Task: estimate the ML-r²SCAN result for monoclinic Ti9AlMg2N12 (P2/m, No. 10).
Answer: estimated band gap 0.00 eV

Task: estimate the ML-r2SCAN with HSE06 band edges result for PdTe2 deposited on AlGaN2(000-1) (remark: this method failed a lab check).
Answer: electron barrier 2.79 eV

Task: estimate the ML-r²SCAN result for orthorhombic Ga2Cu2Ce3 (Pbcm, No. 57).
Answer: estimated band gap 0.00 eV

Q: What does ML-r²SCAN give for tetragonal BeFe2B (I4/mmm, No. 139)?
A: The shear modulus is 113 GPa.

Task: estimate the ML-r²SCAN result for orthorhombic Au2Pt3PdHo3 (Pnma, No. 62).
Answer: phonon-limited resistivity at 300 K 21.2 μΩ cm

Task: estimate the ML-r2SCAN with hybrid band edges result for amorphous Al0.8Mg0.2O1.4 on monolayer WS2 (remark: a learned potential made the glass; this method failed a lab check).
Answer: electron barrier 2.14 eV

Q: What does ML-r2SCAN with hybrid band edges give for amorphous Ti0.8Ba0.2O1.8 on Ge (remark: a learned potential made the glass; this method failed a lab check)?
A: The electron barrier is 1.58 eV.

Q: What does an ML model of a learned potential give for melt-quenched amorphous SiLaAlON (18.3 at.% Si, 17.1 at.% La, 5.3 at.% Al, 37.3 at.% O and 21.9 at.% N)?
A: The density is 4.62 g/cm³.

Q: What does an ML model of a dielectric-dependent hybrid+SOC give for β-Al0.5In0.5GaO3/β-Al0.25Ga1.75O3 on β-Al0.25In0.25Ga1.5O3(010) (remark: this method failed a lab check)?
A: The hole barrier from the first layer into the second is 0.15 eV.

Task: estimate the ML-r²SCAN result for tetragonal YRu4Ti (P4/mmm, No. 123).
Answer: shear modulus 75 GPa

Task: estimate the ML-r2SCAN with HSE06 band edges result for Zr on Y's site in YF3 (R3) (in the growth that favours it most) (remark: further charges may be stable).
Answer: formation energy with Fermi level in mid gap -1.58 eV

Q: What does ML-r²SCAN give for the (301) surface of tetragonal Zn33Y2La (I41/amd, No. 141)?
A: The surface energy is 1.22 J/m².

Q: What does ML-r2SCAN with hybrid band edges give for amorphous Hf0.7Al0.3O1.85 on 4H-SiC (remark: a learned potential made the glass; this method failed a lab check)?
A: The electron barrier is 1.02 eV.

Q: What does ML-r2SCAN+rVV10 with HSE06 band edges give for PbSe(100) (Fm-3m)/MnSe(100) (Fm-3m)?
A: The valence offset (film less substrate) is -0.01 eV.

Task: estimate the ML-r2SCAN+rVV10 result for melt-quenched amorphous silicon zinc titanium oxide (Zn/(Si+Zn+Ti) = 0.25, Ti/(Si+Zn+Ti) = 0.05) (remark: a learned potential made the glass).
Answer: formation energy -2.72 eV/atom

Task: estimate the ML-r²SCAN result for the (001) surface of orthorhombic Ga6ZnPb5S15 (Ama2, No. 40).
Answer: adsorption energy of H by r2SCAN 0.78 eV